# Predictions of a model fitted to DFT for known or invented materials (not first-principles results)

Within ML-r²SCAN+rVV10, amorphous Zn52Ge43In5 oxide (remark: a learned potential made the glass) is found to have a volumetric mass density of 5.06 g/cc.

an I-42d copper gallium sulfide (110)/Im-3m chromium(110) junction was studied in ML-r²SCAN+rVV10 (remark: this method failed a lab check), where its work of separation (WoS) equals 2.65 J m⁻².

Within ML-r²SCAN+U, the (0001) surface plane of I6 Mg1 Ti1 [No. 146] is found to have a surface energy of 0.04 J m⁻².

Bi1 Ga1 Ni2 Sc2 [No. 122] was studied in ML-DFT-HSE06, where its estimated electronic band gap equals 0.34 eV.

Within ML-r²SCAN on a learned potential's paths, V_Ga migration in GaBH9CN2 [No. 224] (ion charge: 3, path: the easiest) is found to have a migration energy barrier of 0.92 eV.

Within ML-DFT-r2SCAN, Co7 La3 Mg2 [No. 166] is found to have a heat of formation of 0.07 eV atom⁻¹.

Within ML-DFT-r2SCAN, Ce3 N9 Tm1 W2 [No. 8] is found to have an average linear thermal expansivity at room temperature of 6.5 ppm/°C.

Within ML-DFT-r2SCAN, P/Nb site exchange in Nb11 P10 [No. 139] (charge: 0) is found to have a defect formation energy E_form of a closely spaced antisite pair of 4.37 eV.

Within ML-DFT-r2SCAN, Au3 Hf2 Pd6 [No. 65] is found to have a K0 of 177 GPa.

alumina with an Ir3Cd overlayer was studied in ML-DFT-r2SCAN (remark: a learned potential made the glass), where its unrelaxed W_sep equals 1.05 J m⁻².

A neutral N vacancy in NaSr5In5N2 [Pmmn] (N-rich) was studied in ML-DFT-r2SCAN, where its defect formation energy equals 1.61 eV.

Gd1 Sb1 Si1 [No. 83] was studied in ML-DFT-r2SCAN, where its K0 equals 70 GPa.